ML-r2SCAN+rVV10 predicts that amorphous (SnO2)0.83(ZrO2)0.13(ZnO)0.04 (remark: a learned potential made the glass) has a Young's modulus of 129 GPa.
ML-r2SCAN+rVV10 predicts that amorphous (La2O3)0.63(Ga2O3)0.37 (remark: a learned potential made the glass) has a Young's modulus of 82 GPa.
ML-r2SCAN+rVV10 predicts that amorphous (SiO2)0.837(Al2O3)0.163 (remark: a learned potential made the glass) has a Young's modulus of 76 GPa.
ML-r2SCAN+rVV10 gives amorphous Ta93Al7 oxynitride with 26% N (remark: a learned potential made the glass) a Young's modulus of 121 GPa.
ML-r2SCAN+rVV10 predicts that amorphous (ZnO)0.593(GeO2)0.233(Ga2O3)0.058(MgO)0.116 (remark: a learned potential made the glass) has a Young's modulus of 90 GPa.
ML-r2SCAN+rVV10 gives amorphous Zr0.66Si0.34O1.31N0.46 (remark: a learned potential made the glass) a Young's modulus of 130 GPa.
ML-r2SCAN+rVV10 gives amorphous C72Si18B5H5 at 2.002 g/cm³ (remark: a learned potential made the glass) a Young's modulus of 157 GPa.
ML-DFT (r2SCAN) gives amorphous Fe71W23P6 (remark: a learned potential made the glass; the modulus is about 15% above a fully relaxed glass's) a Young's modulus of 166 GPa.
ML-DFT (r2SCAN) predicts that amorphous Fe42W31P27 (remark: a learned potential made the glass; the modulus is about 15% above a fully relaxed glass's) has a Young's modulus of 176 GPa.
ML-DFT (r2SCAN) predicts that amorphous Fe70Y20Co6B4 (remark: a learned potential made the glass; the modulus is about 15% above a fully relaxed glass's) has a Young's modulus of 90 GPa.
ML-r2SCAN+rVV10 gives amorphous (TiO2)0.69(SiO2)0.31 (remark: a learned potential made the glass) a Young's modulus of 91 GPa.
ML-r2SCAN+rVV10 gives 90.7HfO2–3.1La2O3–6.2ZrO2 glass (mol%) (remark: a learned potential made the glass) a Young's modulus of 144 GPa.
ML-r2SCAN+rVV10 gives amorphous Si67Mg33 oxynitride with 29% N (remark: a learned potential made the glass) a Young's modulus of 125 GPa.
ML-DFT (r2SCAN) gives amorphous Ni43Ta9B48 (remark: a learned potential made the glass; the modulus is about 15% above a fully relaxed glass's) a Young's modulus of 203 GPa.
ML-r2SCAN+rVV10 predicts that amorphous Ge11As49S40 (remark: a learned potential made the glass) has a Young's modulus of 20.2 GPa.
ML-r2SCAN+rVV10 predicts that amorphous Ge25Sb43Se32 (remark: a learned potential made the glass) has a Young's modulus of 30.8 GPa.